Estimates for ideal, clean interfaces

Crystal & Theory & Remark & Interfacial work of separation [J/m^2] \\
\hline
Ccce AuSn4(110) on Cmcm TaB(010) & ML-r²SCAN+rVV10 & - & 3.42 \\
TiTc(100) deposited on ZnAl$_2$Te$_4$(100) & ML-r²SCAN+rVV10 & this method failed a lab check: work of separation & 1.87 \\
AgCd$_2$GaS$_4$(100) deposited on PbSe(100) & ML-r²SCAN+rVV10 & - & 0.46 \\
LaMg$_3$(110) deposited on cubic ZnS(110) & ML-r²SCAN+rVV10 & this method failed a lab check: work of separation & 1.44 \\
Au(100) deposited on CaMg$_2$Sb$_2$(0001) & ML-r²SCAN+rVV10 & this method failed a lab check: work of separation & 1.54 \\
Imma Zn2SnO4(001) [spinel (100)] on Fm-3m SnF3(100) & ML-r²SCAN+rVV10 & - & 0.76 \\
fcc Co(100) deposited on ZnO$_2$H$_2$(001) & ML-r²SCAN+rVV10 & this method failed a lab check: work of separation & 1.42 \\
CuAu$_3$(111) deposited on Pt(100) & ML-r²SCAN+rVV10 & - & 3.25 \\
Pm-3m PdCu3(100) on Pm-3m AuZn(111) & ML-r²SCAN+rVV10 & - & 2.9 \\
R-3c InF3(10-11) on R-3m TlSbTe2(0001) & ML-r²SCAN+rVV10 & - & 0.53 \\
ScAl$_3$(100) deposited on SrCaGe(001) & ML-r²SCAN+rVV10 & this method failed a lab check: work of separation & 1.31 \\
CdTe(100) deposited on CdCl$_2$(0001) & ML-r²SCAN+rVV10 & - & 0.18 \\
MgNb$_2$O$_6$(010) deposited on ZnWO$_4$(010) & ML-r²SCAN+rVV10 & - & 1.7 \\
interface between Ni(111) and ReB$_2$(11$\bar{2}$0) & ML-r²SCAN+rVV10 & this method has passed no lab check, and failed one on pairs that react & 4.77 \\
P63/mmc Re(10-10) on Pmmn Cu3Sn(001) & ML-r²SCAN+rVV10 & - & 3.76 \\
Pm-3m CoGa(110) on Pnma Sb2Se3(101) & ML-r²SCAN+rVV10 & this method failed a lab check: work of separation & 0.64 \\